Sr10Sc2Al6W3S27O4 (P2_1) / ML-DFT (r2SCAN) / elastic tensor component C13 28 GPa
Pd2Ge (P-62m) / ML-DFT (r2SCAN) / elastic tensor component C13 150 GPa